compound & space group & case & functional & remark & result \\
\hline
Sc$_{2}$Ti$_{2}$O$_{7}$(111) & C2/m & - & ML-r²SCAN & - & E$_{surf}$ 1.08 J/m² \\
non-crystalline Si$_{0.65}$Ta$_{0.28}$Y$_{0.07}$O$_{2.105}$ & - & - & an ML model of a learned potential & - & density 3.77 g/cm3 \\
Y$_{2}$(C$_{2}$S$_{4}$)$_{3}$·6H$_{2}$O($\bar{1}$21) & P$\bar{1}$ & from the bulk band edges & ML-r2SCAN+rVV10 & - & ionisation energy 6.13 eV \\
Cu$_{2}$HgSiTe$_{2}$S$_{2}$ & C2 & - & ML-G0W0 with spin-orbit coupling & - & predicted bandgap energy 0.77 eV \\
NbMo2O6 & P63 & - & ML-r2SCAN+U & - & predicted bandgap energy 1.00 eV \\
La3Ga5 & Cmcm & - & ML-r2SCAN, quasi-harmonic to first order & - & r²SCAN orientation-averaged coefficient of linear thermal expansion at 300 K 14.2 ppm/°C \\
Mo3Si4 & Immm & - & ML-r²SCAN & - & r2SCAN plasma frequency 3.00 eV \\
Ni$_{2}$MgF$_{6}$ & P$\bar{3}$1m & - & ML-r²SCAN & without LO-TO splitting & highest Γ-point phonon frequency 508 cm-1 \\
Mg$_{0.25}$Cd$_{0.75}$Se/InAs heterojunction, coherently strained to (001)-oriented InP & - & - & ML-HSE06+SOC & this method failed a lab check & conduction-band offset (second layer minus the first layer) -0.40 eV \\
face-centered cubic Au (110) deposited on hexagonal Ru (10$\bar{1}$0) & - & - & ML-r2SCAN+rVV10 & this method failed a lab check & work of interfacial separation 3.52 J/m² \\
amorphous Si36Y35Sb29 oxide & - & - & ML-HSE06 & a learned potential made the glass & predicted band gap (tail states included) 4.64 eV \\
Tb$_{2}$BC(20$\bar{1}$) & C2/m & - & ML-r²SCAN & - & E$_{surf}$ 0.90 J/m² \\